Machine-learning estimates, not calculations

We ran estimated HSE06 on the iron-hydrogen pair (Fe_i–H_i) in o-hafnium oxide (Pca21) and found that its binding energy (positive if they attract) (between neutral defects) is 1.65 eV.
When the indium-oxygen pair (In_Si–O_C) in 3C-silicon carbide is calculated with ML-predicted HSE06, the binding energy (positive if they attract) (In_Si(-1) + O_C(+2) → In_Si–O_C(+1)) is 2.09 eV.